Estimates for ideal, clean interfaces

compound	method	remark	work of separation [J/m²]
Cmcm ZrTe5(010) on Pmmn RuB2(100)	ML-r2SCAN+rVV10	-	1.1
KH(100)/Al5C3N(0001)	ML-r2SCAN+rVV10	-	0.49
Pt(100)/LaRh(001)	ML-r2SCAN+rVV10	-	4.05
Al(100)/MoB2(01-12)	ML-r2SCAN+rVV10	-	3.07
TiNiSn(100)/KZnF3(110)	ML-r2SCAN+rVV10	-	1.01
P4/mmm MnPt(001) on P63/mmc Co(10-11)	ML-r2SCAN+rVV10	-	4.44
orthorhombic SrZrO3(010)/LaOF(001)	ML-r2SCAN+rVV10	-	1.93
Ru5Si3(010)/Si(110)	ML-r2SCAN+rVV10	this method failed a lab check: work of separation	3.92
Fd-3m HfMo2(100) on P-1 HfZrO4(001) [baddeleyite (001)]	ML-r2SCAN+rVV10	this method failed a lab check: work of separation	2.97
CaTiO3(100) with a Pb(001) overlayer	ML-r2SCAN+rVV10	this method failed a lab check: a work of adhesion's change between two substrates	0.41
Sr3P2O8(0001)/Rb2O(111)	ML-r2SCAN+rVV10	-	0.65
InTe(110)/HgCdO2(100)	ML-r2SCAN+rVV10	this method failed a lab check: work of separation	0.99
Mo3Al2C(110)/Bi(01-12)	ML-r2SCAN+rVV10	-	1.91
SrPd5(10-10)/SrS(100)	ML-r2SCAN+rVV10	this method failed a lab check: work of separation	1.31
CuAl(10-1)/WSi2(101)	ML-r2SCAN+rVV10	-	2.93
Ru5Si3(010)/Bi2GeO5(110)	ML-r2SCAN+rVV10	this method failed a lab check: work of separation	2
ZrSe2(0001)/PbSe(111)	ML-r2SCAN+rVV10	-	0.3
Pt2Si(112)/Y2C3(110)	ML-r2SCAN+rVV10	-	2.83
TaN(11-20) (P-6m2)/SnSe2(0001)	ML-r2SCAN+rVV10	this method failed a lab check: work of separation	2.15
In(101)/SnSe(010) (Cmcm)	ML-r2SCAN+rVV10	this method failed a lab check: work of separation	0.58
TiH2(101)/Sr2TiO4(001)	ML-r2SCAN+rVV10	this method failed a lab check: work of separation	0.9
WO2(100) with an Ag(111) overlayer	ML-r2SCAN+rVV10	this method has passed no lab check, and failed one on pairs that react	1.12
Mg(10-10)/Nb(100)	ML-r2SCAN+rVV10	-	2.43
InP(111)A/La2O2S(0001)	ML-r2SCAN+rVV10	-	1.08
I-42d AgAlTe2(110) on Fm-3m PbSe(110)	ML-r2SCAN+rVV10	-	0.77
TiAl(101) on Ta-ended TaN(0001) (tungsten carbide structure)	ML-r2SCAN+rVV10	this method has passed no lab check, and failed one on pairs that react	4.72
W2B(001)/NiTe2(0001)	ML-r2SCAN+rVV10	-	2.76
Ir3Si(001)/Nb3Te4(10-10)	ML-r2SCAN+rVV10	-	2.42
P63/mmc Ru2B3(10-12) on P63/mmc MoSe2(0001)	ML-r2SCAN+rVV10	this method failed a lab check: work of separation	0.93
Fd-3m C(110) on R-3 ZnSnF6(01-12)	ML-r2SCAN+rVV10	-	0.49
Pd2Si(0001)/Ta2C(0001)	ML-r2SCAN+rVV10	-	4.73
LaGa2(0001)/Nb(110)	ML-r2SCAN+rVV10	-	3.49